Machine-learning estimates for real and hypothetical materials (not first-principles results)

K2HgSnS4 (space group P-1), sulfur vacancy defect (Vac_S) by ML-DD-RSH-CAM (remark: further charges may be stable) → acceptor level (0/−) above E_v 3.20 eV
amorphous Sb29Ga15Se56 by ML-r²SCAN with HSE06's shift (remark: a learned potential made the glass; this method failed a lab check) → estimated Tauc gap 1.29 eV
CuAlSiTe4 (010) (space group Pc) by ML-r²SCAN+rVV10 → valence band maximum below the vacuum level 5.09 eV
CaY2Au6 (space group P1), neutral gold vacancy defect (Vac_Au), Au-rich chemical potentials by ML-r2SCAN → formation energy E_f 1.00 eV
ScAsS3 (space group Pnma), lanthanum atom occupying an arsenic lattice site (La_As) by ML-HSE06 (remark: further charges may be stable) → acceptor level (0/−) above E_v 1.70 eV
C8H11FN6O7 (100) (space group Pm), from the bulk band edges by ML-HSE06 → valence band maximum below the vacuum level 6.94 eV
MnFe5B3 (space group C222) by ML-r2SCAN → room-temperature resistivity 35.2 uOhm cm
Rb2AgScF6 (110) (space group Fm-3m) by ML-r2SCAN → valence band maximum below the vacuum level 6.21 eV
ordered Na0.75Li2.25ScAs2 (space group Pc) by ML-HSE06 → ε_inf 8.4
KxNa1−xTaO3 (x = 0.5)/LaAlxSc1−xO3 (x = 0.25), coherently strained to (001)-oriented PbZr0.5Ti0.5O3 by an ML model of a dielectric-dependent hybrid+SOC (remark: this method failed a lab check) → valence band offset E_v(first layer) − E_v(second layer) -0.02 eV
GaIrSe3 (space group P21/m) by ML-HSE06 → estimated VBM–CBM gap 1.40 eV
CdSe/Zn0.1875Cd0.8125S0.6875Se0.3125 on ZnTe(001) by ML-HSE06+SOC (remark: this method failed a lab check) → valence band offset E_v(first layer) − E_v(second layer) 0.18 eV
SbAsO4 (space group P21/m), substitutional praseodymium impurity at the antimony site by ML-r²SCAN+rVV10 with HSE06 band edges (remark: further charges may be stable; 4f levels left out) → donor level (+/0) above E_v 0.72 eV
amorphous Si73Cu27 oxide by ML-r²SCAN with HSE06's shift (remark: a learned potential made the glass; this method failed a lab check) → estimated Tauc gap 4.69 eV
amorphous 47.1In2O3-39.7SnO2-13.2ZnO (mol%) by ML-r²SCAN+rVV10 (remark: a learned potential made the glass) → formation energy E_f -1.75 eV atom⁻¹
amorphous Si73Cd27 oxynitride with 8% N by ML-r2SCAN (remark: a learned potential made the glass) → energy of formation -2.52 eV atom⁻¹